# Values estimated by a neural network for materials that may not exist

| formula | space group | case | method | frequency below which heat is carried (50%) [cm-1] |
|---|---|---|---|---|
| monoclinic BaCrBi2O8 | #12 | 300 K | ML-r2SCAN+U | 50 |
| orthorhombic AgYCaTeS2 | #63 | 300 K | ML-r²SCAN | 41 |
| trigonal Sr2Cs2SbAsO6 | #147 | 300 K | ML-r²SCAN | 35 |
| triclinic SmRbP2S6 | #2 | 300 K | ML-r²SCAN | 29 |
| monoclinic Ta2ZrO7 | #15 | 300 K | ML-r2SCAN+U | 60 |
| PbCoOSe | P-1 | at 300 K | ML-r²SCAN | 31 |
| orthorhombic barium zinc orthosilicate (BaZnSiO4) | #21 | 300 K | ML-r²SCAN | 43 |
| monoclinic InSc3K2Se6 | #12 | 300 K | ML-r²SCAN | 45 |
| monoclinic PdSmRbO3 | #12 | 300 K | ML-r²SCAN | 50 |
| orthorhombic strontium cyanamide (SrCN2) | #62 | 300 K | ML-r²SCAN | 64 |
| rhombohedral InBaAsS | #160 | 300 K | ML-r²SCAN | 43 |
| monoclinic SnAs2O5 | #15 | 300 K | ML-r²SCAN | 43 |
| Li2PbZrF8 | I-4 | at 300 K | ML-r²SCAN | 39 |
| tetragonal Sn9Ca4Te13 | #87 | 300 K | ML-r²SCAN | 33 |
| Ca4Al2SiGeP2 | R-3m | at 300 K | ML-r²SCAN | 71 |
| ZnInAsS | R3m | at 300 K | ML-r²SCAN | 37 |
| rhombohedral TaLi3Se3S | #160 | 300 K | ML-r2SCAN+rVV10 | 27 |
| tetragonal GdTeCl | #129 | 300 K | ML-r²SCAN | 61 |
| tetragonal HgCd2MgTe4 | #121 | 300 K | ML-r2SCAN+rVV10 | 18 |
| triclinic BiLi3O3 | #2 | 300 K | ML-r2SCAN+U | 38 |
| Pt(IO3)2 | P21 | at 300 K | ML-r²SCAN | 39 |
| rhombohedral TiBaN2 | #166 | 300 K | ML-r²SCAN | 92 |
| rhombohedral Dy2CaO4 | #146 | 300 K | ML-r²SCAN | 47 |
| Zr3GeO8 | P-43m | at 300 K | ML-r²SCAN | 90 |